Estimates, from a fitted model

For each compound: ML-estimated band gap [eV]; ML-estimated Vickers hardness [gigapascals]; ML-estimated Debye temperature [K]; ML-estimated thermal conductivity [W/(m K)]
PtZrS3 | 1.31 3.0 240 7.0
Cs3Ca3Lu2S2F11 | 5.24 2.8 280 1.34
Ga0.3P0.7 | 1.32 7.7 400 5.8
AlTi4S8 | 0.37 4.6 410 1.57
Rb4Ge2.8Sn0.2B6O17 | 5.14 5.9 430 2.63
KNb3PO6 | 1.56 8 410 2.74
GdLiO3Pd [P-1, #2] | 1.68 6.7 390 3.54
Rb0.4Cs1.6P2PdSe6 | 1.68 1.2 140 0.66
Zn2Ga0.25Sc0.75AgS4 | 2.53 2.7 280 1.29
Na2.94Li0.06Sb | 1.12 1.4 260 1.55
AgGa0.2In0.8Te2 | 1.05 1.3 160 1.12
NaLu0.95Sc0.05Se2O6 | 5.15 3.3 300 1.74
CuGa0.7Cr0.3O2 | 2.73 6.7 450 3.91
AsP0.2Ge0.8Ru | 0.58 9 380 4.58
Bi2Te2.04Se0.96 | 0.25 1.1 170 1.01
Rb0.6Na0.4H [Fm-3m] | 4.62 0.9 250 1.81
NH5P0.85I0.15O3F [P-1, #2] | 6.05 0.79 320 0.92
K7Te8V2ClO32 | 2.68 3.3 320 1.64
CeTe2O8 | 2.87 6.6 370 3.76
RbMgS2Au | 3.05 1.6 180 0.92
MgCd2O3 | 3.10 5.1 410 6.0
BaO0.97Te0.03 | 3.91 3.1 280 1.68
In0.95Ga1.05HgSe4 | 1.73 1.9 190 1.05
Ti4Mn1.8Ni0.2O9F2 | 2.35 6.7 540 2.69
Ca3CrO6 | 1.83 5.5 440 3.56
Cr1.96S2.4Se0.6 [R-3, #148] | 0.87 5.5 370 3.24
Cu1.95Zn1.1Sn0.96Se3.2S0.8 | 1.15 2.7 260 2.33
NiAlGeTe4 [I-4, #82] | 0.55 2.5 190 1.44
Lu0.9Er0.1InO3 | 3.98 10 400 5.7
Tl2Zn3Se4 | 1.97 1.0 180 0.82
BiFe0.38Co0.62O3 | 2.02 4.8 290 2.40
Cs2MgSi3Se8 | 2.90 1.8 160 0.65